# Learned estimates of DFT results (not first-principles results)

Calculations on Nb2V2FeMo2 (I4mm) with ML-r2SCAN yield an interband ε2 (1.5 eV) of 38.8. Calculations on Cu3SbS4 (Pnnm) with ML-r2SCAN yield an interband ε2 (1.5 eV) of 7.0. Calculations on UNi2P2 (I4/mmm) with ML-r2SCAN yield an interband ε2 (1.5 eV) of 25.6. With ML-r2SCAN, we obtain for Hf6MnOs5 (Immm) an interband ε2 (1.5 eV) of 17.3.